# Output of a DFT surrogate for real and hypothetical materials

According to ML-r2SCAN meta-GGA, Mg2NiCu4Pt (P4/mmm) has a plasma frequency of 5.60 eV.
At the ML-r2SCAN meta-GGA level, a dilute Nb solute in Au (Fm-3m) shows a heat of solution from its element of 0.14 eV.
At the ML-r2SCAN meta-GGA level, MgSnP2 (Pna21) shows an electronic permittivity by r2SCAN of 7.98.
At the ML-r2SCAN meta-GGA level, the (111) surface plane of ScCo2RuB2 (Cmmm) shows a surface energy of 2.51 J/m2.
According to ML-r²SCAN+rVV10, non-crystalline As29Ge16Se21Te34 (remark: a learned potential made the glass) has a density of 4.94 g/cm³.
According to ML-r2SCAN meta-GGA, In2Fe4Si6O21 (R3m) has an electronic permittivity of 3.50.
According to ML-r2SCAN meta-GGA, the (001) surface plane of Nb2Mo (I4/mmm) has a work function of 3.62 eV.
According to ML-r2SCAN meta-GGA, RaSi4O9 (P321) has a mean linear thermal expansion at 300 K of 4.8 ppm/K.
According to ML-r²SCAN+rVV10, ML SnO contacted by Au(111) has a unrelaxed work of separation of 1.12 J/m².
According to ML-r2SCAN meta-GGA, LuGG garnet (remark: without LO-TO splitting) has a highest zone-center phonon of 763 cm-1.
At the ML-HSE06 with spin–orbit coupling level, the junction between InGaAs (43.75% In) and InAlAs (56.25% In) on InAs(001) (remark: this method failed a lab check) shows an electron barrier from the first layer into the second of 0.46 eV.
According to ML-r2SCAN meta-GGA, SrCaPm4O8 (P1) (at 300 K) has an isotopically pure lattice thermal conductivity of 5.2 W/(m K).